Values estimated by a neural network for real and hypothetical materials (not calculations).

We ran ML-r2SCAN and HSE06 on Ba₂ScTaO₆ (space group R-3) and found that its static permittivity is 37.8.
When BaSrGa4O8 (space group Imm2) is calculated with ML-DFT (r2SCAN), the static permittivity is 11.3.